Estimates, from a fitted model

For each compound: ML-estimated a-axis lattice constant [Å]; ML-estimated hardness [HV]
tetragonal Bi$_{0.4}$Y$_{0.6}$VO$_{4}$ (I4$_{1}$/amd) = 7.36 573
EuMn3Au4O12 (Im-3) = 8.07 857
cubic BaPdGe (P2$_{1}$3) = 6.91 279
hexagonal KPdI$_{3}$ (P6$_{3}$cm) = 9.63 80
trigonal TlTi$_{3}$S$_{6}$ (P-3m1) = 5.063 245
rhombohedral Zr$_{6}$K$_{7}$F$_{31}$ (R-3) = 8.40 209
Sm3RuSb5 (P63/mcm) = 8.90 346
CrO0.9N0.1 (Fm-3m) = 5.846 1211
hexagonal Ag$_{9}$Mn$_{3}$P$_{7}$Sm$_{2}$ (P-6) = 9.80 290
tetragonal Sc$_{2}$Al (I4/mcm) = 6.78 359
cubic Mg$_{0.8}$Zn$_{0.2}$O (Fm-3m) = 4.003 929
tetragonal YbBrF (P4/nmm) = 4.065 226
tetragonal SiNi$_{5}$P (P4/mmm) = 3.927 565
CeF6Na3 (R-3) = 7.38 265
Na6PClO5 (F-43m) = 9.22 208
tetragonal PdCrAs (P4/nmm) = 6.308 417